At the ML-r2SCAN+rVV10 with HSE06 band edges level, the Ag3PO4(110)/AgSbF6(100) interface shows a valence band offset (film relative to the substrate) of 1.70 eV.